Machine-learning estimates, not calculations

ML-estimated HSE06 run on SiGe, ordered as zinc blende (the real alloy is random), mobile interstitial I [+1] finished: hopping barrier for long-range diffusion = 1.69 eV